Estimates, from a fitted model

# ML-estimated volume per atom [Å³/atom]; ML-estimated Debye temperature [K]
BaZnBr4: 33, 152
H7C12I2N: 13.4, 199
KFeSe2O8: 14.8, 312
Sr2TeO4: 17.5, 291
CrSeO6: 14.5, 266
TcCu: 13.3, 399
NdTa2AgO7: 13.2, 374
Cs2BiH6O10: 14.2, 189
BaSnN2: 18.1, 308
B0.95Ti0.05N: 8.9, 1045
tetragonal CeSi0.98Pb0.02O4 (No. 141): 12.6, 478
SbClO2F8: 15.0, 178
Al2CaGe2O8: 13.6, 456
C13H6O4Se5: 13.7, 218
Ba2Zn(OH)6: 11.2, 312
RbCdAuSe2: 29, 133
Rb2CuN2Cl2O4: 19.9, 183
triclinic SrS2O7 (No. 2): 14.8, 284
KSe3O6F: 16.0, 245
CsBe4Mn4B12O28: 9.0, 753
Cs4Fe2B2I2O13: 17.4, 232
GaPH9C6Cl3: 13.6, 205
KLa5N2Cl10: 26, 228
Cd2HgSe3: 28, 166